Bi2In4S9(001) on an InI(010) substrate, coincidence cell 2 | ML-r2SCAN+rVV10 with HSE06 band edges | VBO (Bi2In4S9 relative to InI) -1.4 eV
I41/a CaMoO4(001) on I41/a ZrGeO4(001) | ML-r2SCAN+rVV10 with HSE06 band edges | VBO (CaMoO4 relative to ZrGeO4) -0.2 eV
InNbO4(110) on an AlNbO4(20-1) substrate, coincidence cell 2 | ML-r2SCAN+rVV10 with HSE06 band edges | VBO (InNbO4 relative to AlNbO4) -0.9 eV
P213 FeSi(100) on P4mm BaTiO3(110) | ML-r2SCAN+rVV10 with HSE06 band edges | VBO (FeSi relative to BaTiO3) 2.5 eV
K2Pt(110) on a PbS(100) substrate | ML-r2SCAN+rVV10 with HSE06 band edges | VBO (K2Pt relative to PbS) -0.6 eV
BeTe(110) on a CsIO3(11-20) (R3m) substrate, coincidence cell 2 | ML-r2SCAN+rVV10 with HSE06 band edges | VBO (BeTe relative to CsIO3) 2.6 eV
LaOS(201) on a Ca4As2O(101) substrate | ML-r2SCAN+rVV10 with HSE06 band edges | VBO (LaOS relative to Ca4As2O) -0.9 eV
NiWO4(120) on a Ca2ZnN2(001) substrate, coincidence cell 2 | ML-r2SCAN+rVV10 with HSE06 band edges | VBO (NiWO4 relative to Ca2ZnN2) -2.9 eV